Estimated by a model fitted to DFT

We ran ML-estimated HSE06 on Y at a site normally held by Hf directly beside a single Mn interstitial in o-HfO2 (Pca21) and found that its binding energy associated with Y_Hf(-1) + Mn_i(-3) → Y_Hf–Mn_i(-4) is -0.1 eV.